{"formula": "Si₀.₆₅Zr₀.₃₅O₁.₈₅₄N₀.₀₉₈ glass", "xc": "ML-DFT-r2SCAN", "remark": "a learned potential made the glass", "static dielectric constant": 8.1}